Surrogate-model predictions

## Pd4Se(100) on LaGaO3(100)
ML-estimated r²SCAN+rVV10 results
remark: this method failed a lab check: work of separation
work of separation: 1.44 J/m²

## NbRh3(100) on fcc Co(110)
ML-estimated r²SCAN+rVV10 results
work of separation: 4.57 J/m²

## CuAu(001) on YGe(010)
ML-estimated r²SCAN+rVV10 results
work of separation: 3.3 J/m²

## Sn(110) on Cd(0001)
ML-estimated r²SCAN+rVV10 results
work of separation: 0.91 J/m²

## Sb(0001) on CuSe2(010)
ML-estimated r²SCAN+rVV10 results
work of separation: 0.4 J/m²

## Pnma YAlO3(110) on F-43m ZnS(110)
ML-estimated r²SCAN+rVV10 results
work of separation: 0.84 J/m²

## NiSi(001) on Ba2ZnSb2(010)
ML-estimated r²SCAN+rVV10 results
remark: this method failed a lab check: work of separation
work of separation: 1.3 J/m²

## P-6m2 NbN(10-11) on Pnma PtSi(101)
ML-estimated r²SCAN+rVV10 results
work of separation: 3.33 J/m²

## RuAl(110) on SrCaSn(001)
ML-estimated r²SCAN+rVV10 results
remark: this method failed a lab check: work of separation
work of separation: 1.96 J/m²

## YZn(110) on Ca(111)
ML-estimated r²SCAN+rVV10 results
work of separation: 1.46 J/m²

## P42/n Zr3Si(100) on Pm-3m ErMg(110)
ML-estimated r²SCAN+rVV10 results
work of separation: 2.58 J/m²

## ZrC(100) on Pt(110)
ML-estimated r²SCAN+rVV10 results
work of separation: 3.74 J/m²

## YPt3(110) on Sr3SiO(100)
ML-estimated r²SCAN+rVV10 results
remark: this method failed a lab check: work of separation
work of separation: 2.7 J/m²

## PaN(111) on Hf2Si(211)
ML-estimated r²SCAN+rVV10 results
work of separation: 3.2 J/m²

## NbSi2(0001) on Zr5Si3(0001)
ML-estimated r²SCAN+rVV10 results
work of separation: 3.75 J/m²

## Pnma PdGe(011) on P63/mmc Ti(10-10)
ML-estimated r²SCAN+rVV10 results
work of separation: 3.37 J/m²

## Ti-terminated TiB2(0001)–Ta(110) interface
ML-estimated r²SCAN+rVV10 results
remark: this method has passed no lab check, and failed one on pairs that react
work of separation: 5.16 J/m²

## Fm-3m Rh(110) on F-43m BN(100)
ML-estimated r²SCAN+rVV10 results
remark: this method failed a lab check: work of separation
work of separation: 3.4 J/m²

## Ir(110) on Rh(100)
ML-estimated r²SCAN+rVV10 results
work of separation: 5.19 J/m²

## Ta(110) on cubic GeTe(111)
ML-estimated r²SCAN+rVV10 results
remark: this method failed a lab check: work of separation
work of separation: 2.96 J/m²

## SrN6(001) on CuGaO2(01-12)
ML-estimated r²SCAN+rVV10 results
work of separation: 0.76 J/m²

## hexagonal NbN(10-10) on MoSe2(0001)
ML-estimated r²SCAN+rVV10 results
remark: this method failed a lab check: work of separation
work of separation: 0.44 J/m²

## Cu2ZnSnS4(001) on Rb2Se3(010)
ML-estimated r²SCAN+rVV10 results
work of separation: 0.77 J/m²

## P42/mnm TaO2(100) on Imm2 Cu2SnTe3(121)
ML-estimated r²SCAN+rVV10 results
work of separation: 0.8 J/m²